A fitted model's guesses for real and hypothetical materials.

compound	space group	theory	effective mass of a hole (m*<sub>h</sub>) [m0]
Cs<sub>2</sub>CdPu<sub>3</sub>O<sub>12</sub>	#1	ML-r²SCAN	14.8
TlAg<sub>2</sub>RhBr<sub>6</sub>	#148	ML-r²SCAN+rVV10	2.15